Estimated by a model fitted to DFT

fcc Cu (100)/monoclinic Sr₂Ru₃O₁₀ (101̄) was studied in ML-estimated r2SCAN+rVV10, where its W_sep equals 2.23 J m-2.